tetragonal Sr6Ca2Cu3Si2Te3O24 (I4/mmm) was studied in ML-r2SCAN and HSE06, where its electronic polarizability volume equals 47.1 Å³ per formula unit.
tetragonal MgLa2HfO6 (magnesium lanthanum hafnium oxide) (P-4) was studied in ML-DFT-r2SCAN, where its electronic polarizability volume equals 17.0 Å³ per formula unit.
Within ML-DFT-HSE06, monoclinic BiYS3 (bismuth yttrium sulfide) (C2) is found to have an electronic polarizability volume of 21.1 Å³ per formula unit.
monoclinic Ca6AgP4 (calcium silver phosphide) (Cm) was studied in ML-r2SCAN and r2SCAN+rVV10, where its electronic polarizability volume equals 46.4 Å³ per formula unit.
tetragonal Pb3Fe2O6 (lead iron oxide) (I4/mmm) was studied in ML-DFT-HSE06, where its electronic polarizability volume equals 24.4 Å³ per formula unit.
Within ML-DFT-HSE06, ZnBeSe2 (I-42d) is found to have an electronic polarizability volume of 11.5 Å³ per formula unit.
Within ML-DFT-HSE06, Zn(OH)2 (P-3m1) is found to have an electronic polarizability volume of 3.82 Å³ per formula unit.
monoclinic K3Bi2NpTe6 (potassium bismuth neptunium telluride) (C2/m) was studied in ML-DFT-HSE06, where its electronic polarizability volume equals 70 Å³ per formula unit.
triclinic BaCr(SeO4)2 (P-1) was studied in ML-DFT-HSE06, where its electronic polarizability volume equals 17.4 Å³ per formula unit.
orthorhombic SrCaH4O4 (Pmc21) was studied in ML-DFT-r2SCAN, where its electronic polarizability volume equals 8.5 Å³ per formula unit.
La2Zr2O5Se2 (I4/mmm) was studied in ML-DFT-r2SCAN, where its electronic polarizability volume equals 29.2 Å³ per formula unit.
monoclinic Tl2CaBr4 (thallium calcium bromide) (P21) was studied in ML-DFT-HSE06, where its electronic polarizability volume equals 27.2 Å³ per formula unit.
CsSrSb (P4/nmm) was studied in ML-r2SCAN and r2SCAN+rVV10, where its electronic polarizability volume equals 20.6 Å³ per formula unit.
Within ML-DFT-r2SCAN, Pb2SrB6O12 (R-3c) is found to have an electronic polarizability volume of 26.5 Å³ per formula unit.
Within ML-DFT-HSE06, tetragonal MgAu2F8 (magnesium gold fluoride) (I-4) is found to have an electronic polarizability volume of 12.6 Å³ per formula unit.
triclinic C20H20CoN2O8 (P-1) was studied in ML-DFT-HSE06, where its electronic polarizability volume equals 40.7 Å³ per formula unit.
Within ML-DFT-HSE06, rhombohedral Ga2CrVO6 (gallium chromium vanadium oxide) (R3) is found to have an electronic polarizability volume of 12.8 Å³ per formula unit.
Within ML-r2SCAN and r2SCAN+rVV10, Cu2GeTe2Si (Cmc21) is found to have an electronic polarizability volume of 28.3 Å³ per formula unit.
Within ML-r2SCAN and r2SCAN+rVV10, Ba5CaSe6 (C2/m) is found to have an electronic polarizability volume of 56.7 Å³ per formula unit.
triclinic SrAg2TiSe3S (P1) was studied in ML-r2SCAN and r2SCAN+rVV10, where its electronic polarizability volume equals 33.1 Å³ per formula unit.
tetragonal RbNa2AsS4 (I-42m) was studied in ML-DFT-HSE06, where its electronic polarizability volume equals 22.6 Å³ per formula unit.
Within ML-DFT-HSE06, monoclinic BaNaSrIO6 (P21/c) is found to have an electronic polarizability volume of 14.4 Å³ per formula unit.
monoclinic PdSO3 (C2/m) was studied in ML-r2SCAN and r2SCAN+rVV10, where its electronic polarizability volume equals 8.7 Å³ per formula unit.
trigonal InGaTeO6 (P-31c) was studied in ML-DFT-HSE06, where its electronic polarizability volume equals 11.8 Å³ per formula unit.
Ca3MnSe3S (C2) was studied in ML-r2SCAN+U and PBEsol+U, where its electronic polarizability volume equals 29.4 Å³ per formula unit.
Within ML-r2SCAN and r2SCAN+rVV10, hexagonal Zr2RuS6 (zirconium ruthenium sulfide) (P63/mmc) is found to have an electronic polarizability volume of 35.0 Å³ per formula unit.
hexagonal BaY6Mg2O12 (barium yttrium magnesium oxide) (P-6) was studied in ML-DFT-r2SCAN, where its electronic polarizability volume equals 33.8 Å³ per formula unit.
Within ML-DFT-r2SCAN, Tm2CuB4O10 (P21/c) is found to have an electronic polarizability volume of 16.9 Å³ per formula unit.
Within ML-DFT-HSE06, orthorhombic Hf3Mg4ZrSe12 (hafnium magnesium zirconium selenide) (Ccc2) is found to have an electronic polarizability volume of 75 Å³ per formula unit.
Within ML-DFT-r2SCAN, orthorhombic CaSc2O4 (calcium scandium oxide) (Cmcm) is found to have an electronic polarizability volume of 10.2 Å³ per formula unit.
Na4BeAlSi4O12Br (I-4) was studied in ML-DFT-r2SCAN, where its electronic polarizability volume equals 24.2 Å³ per formula unit.
Within ML-r2SCAN and r2SCAN+rVV10, trigonal TlCu3S2 (thallium copper sulfide) (P-3m1) is found to have an electronic polarizability volume of 21.9 Å³ per formula unit.